| Compound | Method | Remark | Electron barrier [eV] |
|---|---|---|---|
| fcc Al (100)/PbFCl-type LaSF (001) stack | ML-r²SCAN+rVV10 with HSE06 band edges | this method failed a lab check | -0.2 |
| hexagonal Ti (0001)/hexagonal SrCuAs (101̄0) stack | ML-r²SCAN+rVV10 with HSE06 band edges | this method failed a lab check | 0.6 |
| orthorhombic FeAl₃Si₂ (001)/trigonal PtS₂ (0001) stack | ML-r²SCAN+rVV10 with HSE06 band edges | this method failed a lab check | 0.6 |
| Pnnm NiSb2(010) on F-43m AlSb(110) | ML-r²SCAN+rVV10 with HSE06 band edges | this method failed a lab check | 1.1 |
| rock-salt InTe (111)/cubic YN (100) stack | ML-r²SCAN+rVV10 with HSE06 band edges | this method failed a lab check | 0.0 |
| cubic TaC (100)/tetragonal MgF₂ (100) stack | ML-r²SCAN+rVV10 with HSE06 band edges | this method failed a lab check | 1.8 |
| CsCl-type ThTe (110)/tetragonal SrHBr (001) stack | ML-r²SCAN+rVV10 with HSE06 band edges | this method failed a lab check | 0.4 |
| MAX-phase Ti₂AlN (0001)/rhombohedral Cs₂O (0001) stack | ML-r²SCAN+rVV10 with HSE06 band edges | this method failed a lab check | 1.8 |
| Fm-3m TiC(100) on I-42d ZnGeAs2(110) | ML-r²SCAN+rVV10 with HSE06 band edges | this method failed a lab check | 0.5 |
| cubic RuAl (110)/cubic AlP (110) stack | ML-r²SCAN+rVV10 with HSE06 band edges | this method failed a lab check | 0.6 |
| cubic Ca (110)/cubic K₂O (110) stack, coincidence cell 3 | ML-r²SCAN+rVV10 with HSE06 band edges | this method failed a lab check | 0.3 |
| Pnnm CrB4(101) on I-42d CuInTe2(110) | ML-r²SCAN+rVV10 with HSE06 band edges | this method failed a lab check | 0.1 |